Fm-3m Th(111) on R-3m CdCN2(01-12), fit 2 by ML-r2SCAN+rVV10 (remark: this method failed a lab check) → interfacial work of separation 2.15 J/m2
Im-3m Mo(110) on R-3m SmSI(0001) by ML-r2SCAN+rVV10 (remark: this method failed a lab check) → interfacial work of separation 0.56 J/m2
orthorhombic titanium digermanide (111)/monoclinic molybdenum dioxide (101̄) stack by ML-r2SCAN+rVV10 (remark: this method failed a lab check) → interfacial work of separation 1.19 J/m2
Pm-3m Ni3Ge(111) on I-42d CuInSe2(110) by ML-r2SCAN+rVV10 (remark: this method failed a lab check) → interfacial work of separation 1.57 J/m2
1L hafnium disulfide in contact with tantalum carbide (100) by ML-r2SCAN+rVV10 with HSE06 band edges (remark: this method failed a lab check) → electron injection barrier 0.25 eV
ZnCaScO₄ (space group C2/c) by ML-r2SCAN+U → electron band mass 2.12 m0
K₂SrHfH₈ (space group I4̄) by ML-r2SCAN → electron band mass 1.01 m0
SrHf₂Be₃Ge₂O₁₂ (space group P1̄) by ML-r2SCAN → estimated energy gap 5.14 eV
monolayer BiOCl on ZrSiSe by ML-r2SCAN+rVV10 → unrelaxed interfacial cleavage energy 0.22 J/m2
SiO2 (space group Ibam), Ge on Si's site by an ML model of the study of a defect (r2SCAN, against HSE06's band edges) (remark: further charges may be stable) → defect formation enthalpy at mid-gap E_F under the growth conditions most favourable to the defect 0.59 eV
Ba₄PdPt₃Si₄ (space group P6̄m2) by ML-r2SCAN → estimated energy gap 0.00 eV
P63mc BeO(10-10) on Fm-3m Rb2SnCl6(100) by ML-r2SCAN+rVV10 (remark: this method failed a lab check) → interfacial work of separation 0.28 J/m2